* rhombohedral Al2O3(01-12)/orthorhombic SiSe2(010) interface: ML-r2SCAN+rVV10 (remark: this method failed a lab check) work of interfacial separation 0.35 J/m²
* orthorhombic Y3Ge5(001) on top of antifluorite Na2Te(111): ML-r2SCAN+rVV10 with HSE06 band edges (remark: this method failed a lab check) Schottky barrier height for electrons 1.02 eV
* AlCuRe2Mo4 [I4/mmm]: ML-PBEsol predicted band gap 0.00 eV
* Tl8SeS7Br8 [P-3c1]: ML-r2SCAN ΔHf -0.53 eV per atom
* cubic Na2Se(110)/monoclinic SrSiO3(11-1) stack: ML-r2SCAN+rVV10 with HSE06 band edges valence band discontinuity ΔEv (positive if higher in the film) 2.61 eV
* Rb3Cu5Al4 [P-1]: ML-r2SCAN bulk modulus B0 29.3 GPa
* rhombohedral Li16Hf8WMo7O48 [R3, no. 146]: ML-HSE06 predicted band gap 4.14 eV
* tetragonal Ti2Co5AlB2 [P4/mbm, no. 127]: ML-r2SCAN modulus of rigidity (G) 142 GPa
* monoclinic La3ThO5N [P21/m, no. 11]: ML-r2SCAN me* 1.13 m_e
* Nb3Os on AlGaSb2(001): ML-r2SCAN interface energy 0.80 J/m²
* monoclinic Rb2NiTiO4(111) surface [P2/m, no. 10]: ML-r2SCAN valence band maximum below the vacuum level 3.02 eV
* Sn(100) in contact with CaWO4(112) (scheelite type): ML-r2SCAN+rVV10 (remark: this method failed a lab check) work of separation (WoS) 0.38 J/m²